{"formula": "TiAl₂ on 4H-SiC(0001̄)", "xc": "ML-DFT (r2SCAN)", "areal energy density of the interface [J/m2]": 1.60}
{"formula": "TiPt₈ on 3C-SiC(001)", "xc": "ML-DFT (r2SCAN)", "areal energy density of the interface [J/m2]": 0.35}